Estimates for ideal, clean interfaces

Crystal; Method; Remark; Result
orthorhombic MgGeN2 (100) covered by tetragonal MnF2 (110); surrogate r2SCAN+rVV10; -; work per unit area to separate the interface into two free surfaces 1.4 J m-2
hexagonal TiSe (10-10) covered by hexagonal Nb5N6 (10-12); surrogate r2SCAN+rVV10; -; work per unit area to separate the interface into two free surfaces 1.3 J m-2
tetragonal Si3Ge (110) [diamond structure (100)] covered by orthorhombic Bi2TeO6 (010); surrogate r2SCAN+rVV10; -; work per unit area to separate the interface into two free surfaces 3.1 J m-2
rhombohedral RbLaSe2 (10-14) covered by tetragonal SnO2 (110); surrogate r2SCAN+rVV10; -; work per unit area to separate the interface into two free surfaces 0.8 J m-2
cubic ThSe (100) covered by cubic AuZn (100); surrogate r2SCAN+rVV10; -; work per unit area to separate the interface into two free surfaces 1.7 J m-2
cubic Fe (100) covered by orthorhombic BaPd (010); surrogate r2SCAN+rVV10; -; work per unit area to separate the interface into two free surfaces 1.3 J m-2
trigonal MgCl2 (0001) covered by cubic Co2MnGe (111); surrogate r2SCAN+rVV10; this method failed a lab check: work of separation; work per unit area to separate the interface into two free surfaces 0.3 J m-2
tetragonal NbRu (101) covered by cubic NdMg2 (100); surrogate r2SCAN+rVV10; -; work per unit area to separate the interface into two free surfaces 2.8 J m-2
hexagonal Ti5Si3 (10-10) covered by hexagonal MnBi (10-10); surrogate r2SCAN+rVV10; -; work per unit area to separate the interface into two free surfaces 2.4 J m-2
Pt3Sn (111)/A-type sesquioxide-type La2O3 (0001) interface; surrogate r2SCAN+rVV10; this method failed a lab check: a work of adhesion's change between two substrates; reversible work per unit area to separate the interface into two free surfaces 1.2 J m-2
cubic Au (110) covered by hexagonal Mg (0001); surrogate r2SCAN+rVV10; -; work per unit area to separate the interface into two free surfaces 2.6 J m-2
cubic GeTe (111) covered by hexagonal SrCuAs (0001); surrogate r2SCAN+rVV10; -; work per unit area to separate the interface into two free surfaces 1.5 J m-2
TiN (001)/O-terminated delafossite-type PtCoO2 (0001) interface; surrogate r2SCAN+rVV10; this method has passed no lab check, and failed one on pairs that react; reversible work per unit area to separate the interface into two free surfaces 3.5 J m-2
cubic CoSi2 (110) covered by cubic YRh2 (111); surrogate r2SCAN+rVV10; -; work per unit area to separate the interface into two free surfaces 3.4 J m-2
Cd (0001)/scheelite-type PbWO4 (101) interface; surrogate r2SCAN+rVV10; this method failed a lab check: a work of adhesion's change between two substrates; reversible work per unit area to separate the interface into two free surfaces 0.4 J m-2
tetragonal NbP (103) covered by cubic Co2FeAl (110); surrogate r2SCAN+rVV10; -; work per unit area to separate the interface into two free surfaces 3.4 J m-2
Pmmn Cu3Al(100) on R-3c Ti2O3(0001); surrogate r2SCAN+rVV10; -; work per unit area to separate the interface into two free surfaces 2.1 J m-2
Pm-3n Nb3Ge(100) on Pnma Ni2Si(100); surrogate r2SCAN+rVV10; -; work per unit area to separate the interface into two free surfaces 4.7 J m-2
tetragonal Ca4As2O (103) covered by cubic BN (110); surrogate r2SCAN+rVV10; -; work per unit area to separate the interface into two free surfaces 0.9 J m-2
Cmcm CaAg(111) on Fd-3m C(110); surrogate r2SCAN+rVV10; this method failed a lab check: work of separation; work per unit area to separate the interface into two free surfaces 2.2 J m-2
orthorhombic HfGe2 (001) covered by orthorhombic Ti6Ge5 (110); surrogate r2SCAN+rVV10; -; work per unit area to separate the interface into two free surfaces 2.6 J m-2
Os(0001) on Ta-ended Ta2AlC(0001) (211 MAX structure); surrogate r2SCAN+rVV10; this method has passed no lab check, and failed one on pairs that react; reversible work per unit area to separate the interface into two free surfaces 6.1 J m-2
orthorhombic AuSn4 (001) covered by cubic Mo (110); surrogate r2SCAN+rVV10; -; work per unit area to separate the interface into two free surfaces 2.9 J m-2
cubic Fe (110) covered by cubic Bi2Ru2O7 (110); surrogate r2SCAN+rVV10; -; work per unit area to separate the interface into two free surfaces 3.2 J m-2
rhombohedral CuGaO2 (01-12) covered by cubic HoTe (100); surrogate r2SCAN+rVV10; this method failed a lab check: work of separation; work per unit area to separate the interface into two free surfaces 1.2 J m-2
Pm-3m YZn(100) on Im-3m Mo(110); surrogate r2SCAN+rVV10; -; work per unit area to separate the interface into two free surfaces 3.7 J m-2
P63/mmc Pt2B(10-10) on Pnnm FeP2(001); surrogate r2SCAN+rVV10; this method failed a lab check: work of separation; work per unit area to separate the interface into two free surfaces 3.1 J m-2
Fm-3m Pb(111) on P-3m1 Sb2Te(0001); surrogate r2SCAN+rVV10; -; work per unit area to separate the interface into two free surfaces 0.5 J m-2
cubic Pt (111) covered by monoclinic Nb2Se (001); surrogate r2SCAN+rVV10; -; work per unit area to separate the interface into two free surfaces 2.4 J m-2
Pnma HfSi(110) on I4/mcm Mo2B(001); surrogate r2SCAN+rVV10; -; work per unit area to separate the interface into two free surfaces 3.9 J m-2
Pm-3m HfRu(110) on I-42m Cu2CdSnTe4(001); surrogate r2SCAN+rVV10; this method failed a lab check: work of separation; work per unit area to separate the interface into two free surfaces 2.1 J m-2
cubic Ge (110) covered by cubic YAg (110); surrogate r2SCAN+rVV10; this method failed a lab check: work of separation; work per unit area to separate the interface into two free surfaces 2.4 J m-2